# Output of a DFT surrogate for possibly hypothetical materials

compound & symmetry & functional & αV/3 at 300 K [×10⁻⁶ K⁻¹] \\
\hline
scandium telluride (Sc5Te4) & #87 & ML-r2SCAN & 14.3 \\